Machine-learning estimates, not calculations

[ML-predicted r2SCAN+rVV10] rhombohedral MgPSe3(0001) on a trigonal MgO2H2(0001) substrate: work of separation = 0.23 J/m²
[ML-predicted r2SCAN+rVV10] cubic HfRu(100) on a cubic ZnS(110) substrate (remark: this method failed a lab check: work of separation): work of separation = 2.27 J/m²
[ML-predicted r2SCAN+rVV10] cubic ScPt(110) on a rhombohedral Sr2NBr(0001) substrate (remark: this method failed a lab check: work of separation): work of separation = 0.49 J/m²
[ML-predicted r2SCAN+rVV10] Fe2P-type Pd2Si(11-21) on a high-temperature BaGeO3(001) substrate (remark: this method failed a lab check: work of separation): work of separation = 1.05 J/m²
[ML-predicted r2SCAN+rVV10] tetragonal TiAl3(001) on a rhombohedral RbNdO2(10-14) substrate (remark: this method failed a lab check: work of separation): work of separation = 1.28 J/m²
[ML-predicted r2SCAN+rVV10] orthorhombic ThSe2(101) on a rhombohedral RbLuSe2(10-14) substrate: work of separation = 0.45 J/m²
[ML-predicted r2SCAN+rVV10] orthorhombic perovskite GdGaO3(001) on a rhombohedral InF3(01-12) substrate: work of separation = 2.09 J/m²
[ML-predicted r2SCAN+rVV10] face-centered cubic Au(110) on a hexagonal HfB2(11-20) substrate: work of separation = 3.11 J/m²
[ML-predicted r2SCAN+rVV10] tetragonal Mo5Si3(110) on a tetragonal CoPt(101) substrate: work of separation = 4.07 J/m²
[ML-predicted r2SCAN+rVV10] Re(0001)/CaCO3(10−14) (calcite type) stack (remark: this method failed a lab check: a work of adhesion's change between two substrates): work of separation = 0.97 J/m²
[ML-predicted r2SCAN+rVV10] Ca(001)/B-ended MgB2(0001) (aluminium diboride type) stack (remark: this method has passed no lab check, and failed one on pairs that react): work of separation = 3.44 J/m²
[ML-predicted r2SCAN+rVV10] Ni(111)/ZnF2(100) (rutile type) stack (remark: this method has passed no lab check, and failed one on pairs that react): work of separation = 0.68 J/m²
[ML-predicted r2SCAN+rVV10] cubic Ca(110) on an orthorhombic CaZrO3(010) substrate (remark: this method failed a lab check: work of separation): work of separation = 1.43 J/m²
[ML-predicted r2SCAN+rVV10] hexagonal Pt2Ge(10-10) on an A15 Nb3Au(110) substrate: work of separation = 4.71 J/m²
[ML-predicted r2SCAN+rVV10] CuAu-type NbIr(100) on an orthorhombic YGe3(001) substrate: work of separation = 3.66 J/m²
[ML-predicted r2SCAN+rVV10] hexagonal Cd(0001) on a tetragonal CuInSe2(110) substrate (remark: this method failed a lab check: work of separation): work of separation = 0.58 J/m²
[ML-predicted r2SCAN+rVV10] fcc Cu(100) on a cubic RuS2(100) substrate (remark: this method failed a lab check: work of separation): work of separation = 1.94 J/m²
[ML-predicted r2SCAN+rVV10] NaCl-type GdSb(100) on an orthorhombic Nb2B3(111) substrate: work of separation = 2.18 J/m²
[ML-predicted r2SCAN+rVV10] cubic BaSnO3(100) on a cubic Li2Se(110) substrate: work of separation = 1.34 J/m²
[ML-predicted r2SCAN+rVV10] Mo(110) on WSi2(101) (molybdenum disilicide structure) (remark: this method has passed no lab check, and failed one on pairs that react): work of separation = 4.36 J/m²
[ML-predicted r2SCAN+rVV10] P63/mmc PdTe(10-10) on Fm-3m ScS(100): work of separation = 0.88 J/m²
[ML-predicted r2SCAN+rVV10] CaF2-type NiSi2(110) on an orthorhombic NiSi(001) substrate: work of separation = 2.32 J/m²
[ML-predicted r2SCAN+rVV10] hexagonal Zr(0001) on a cubic VH2(111) substrate: work of separation = 3.21 J/m²
[ML-predicted r2SCAN+rVV10] Pa-3 PdSb2(100) on I-42m V3S(100): work of separation = 2.31 J/m²